Machine-learning estimates, not calculations

- o-HfO2 in Pca21, #29, defect pair of chromium in an interstitial position and selenium on the oxygen site: ML-HSE (remark: shallow levels aren't counted) ε(3-/4-) − Ev 5.93 eV